ML estimates for materials that may not exist (not simulated directly).

ML-r2SCAN gives the (001) surface of Ca2V2O7 in P-1 (from the bulk band edges) an ionization potential of 7.25 eV.